# Output of a DFT surrogate

Au3Pd2Ag (P4/mmm) was studied in ML-DFT-r2SCAN, where its plasma frequency equals 6.45 eV.
The (111) facet of MgInCr$_{4}$Se$_{8}$ (F-43m) was studied in ML-r2SCAN+rVV10, where its WF equals 4.39 eV.
Within ML-DFT-r2SCAN, V$_{4}$ZnSi (P4/mcc) is found to have an enthalpy of formation of -0.25 eV atom⁻¹.
Within ML-r2SCAN+rVV10, C$_{2}$H$_{14}$B$_{2}$N$_{2}$ (P2$_{1}$/c) is found to have a K$_{0}$ of 11.7 GPa.
Within ML-r2SCAN+rVV10, melt-quenched amorphous Ti–Si–H (71 at.% Ti, 22 at.% Si and 7 at.% H, 2.766 g/cm3) (remark: a learned potential made the glass) is found to have a Young's modulus of 169 GPa.
Within ML-DFT-r2SCAN, In4Sb2O (Fmm2) is found to have a K$_{0}$ of 40.3 GPa.
Within ML-DFT-r2SCAN, the (110) surface of ScRh2Ga9 (P-4c2) is found to have a WF of 4.18 eV.
Within ML-DFT-r2SCAN, Pb$_{4}$SnS$_{5}$ (Pmm2) is found to have an ε(0) of 116.
Within ML-DFT-r2SCAN, the (131) facet of O$_{6}$S$_{5}$ (C2/m) is found to have an adsorption energy E$_{ads}$ of C at the r2SCAN level of 4.31 eV.
Within ML-DFT-r2SCAN, La2Ir4ZnGe3 (P-4m2) is found to have a predicted band gap E$_{g}$ of 0.00 eV.
the amorphous SiO$_{2}$/HfO$_{2}$ interface modified by an oxide layer of 75 at.% W and 25 at.% Ag on a cation basis was studied in ML-DFT-r2SCAN (remark: a learned potential made the glass; this method failed a lab check; the HfO2 is largely crystalline), where its gate threshold voltage shift equals -0.519 V.
NaScHf$_{2}$S$_{6}$ (Fddd) was studied in ML-r2SCAN and r2SCAN+rVV10, where its ε$_{inf}$ equals 6.20.
ScAu$_{2}$Zn (Fm-3m) was studied in ML-DFT-r2SCAN, where its shear modulus equals 22.0 GPa.
Li2PdH3 (Immm) was studied in ML-DFT-r2SCAN, where its K$_{0}$ equals 61 GPa.
Interstitial sulfur diffusion in SrCuBS$_{4}$ (I4/mcm) (path: the easiest) was studied in ML-r2SCAN on a learned potential's paths, where its migration barrier equals 0.52 eV.
KBa$_{2}$Sr$_{2}$Mn$_{2}$CrTe$_{8}$ (P-1) was studied in ML-r2SCAN+rVV10 (remark: without LO-TO splitting), where its top zone-centre optical mode equals 214 cm^-1.
Calcium-site lithium (Li$_\text{Ca}$) in AgCaPO$_{4}$ (I-4) was studied in ML-DFT-HSE06 (remark: further charges may be stable), where its (0/−) acceptor level above the valence band equals 0.69 eV.
Within ML-r2SCAN, quasi-harmonic to first order, Sr$_{2}$Zr$_{17}$Te$_{19}$ (P6$_{3}$/mmc) is found to have a direction-averaged linear expansion coefficient α$_{L}$(300 K) computed with the r2SCAN functional of 10.8 ppm/K.
Within ML-DFT-HSE06, amorphous Ge62Sc32La6 oxide (remark: a learned potential made the glass) is found to have a predicted gap with tail states of 4.88 eV.
Within ML-DFT-r2SCAN, SrCu$_{3}$O$_{4}$ (Cmmm) (T = 300 K) is found to have a monoisotopic lattice thermal conductivity of 6.6 W/mK.
monolayer antimonene on NiSi2(111) was studied in ML-r2SCAN+rVV10 with HSE06 band edges (remark: this method failed a lab check), where its n-type SBH equals 0.89 eV.
Within ML-r2SCAN+rVV10, LuSiSe3 (R-3) is found to have a shear modulus of 18.7 GPa.
a palladium thiophosphate (0001)/zinc gallate (100) junction was studied in ML-r2SCAN+rVV10 with HSE06 band edges, where its valence band lineup (film measured from the substrate) equals 1.38 eV.
the interface of β-(Al$_{0.375}$Ga$_{0.625}$)$_{2}$O$_{3}$ with β-(In$_{0.125}$Ga$_{0.875}$)$_{2}$O$_{3}$ (substrate: β-Al$_{0.25}$Ga$_{1.75}$O$_{3}$(010)) was studied in an ML model of a dielectric-dependent hybrid + SOC (remark: this method failed a lab check), where its valence band lineup (first layer measured from the second layer) equals 0.04 eV.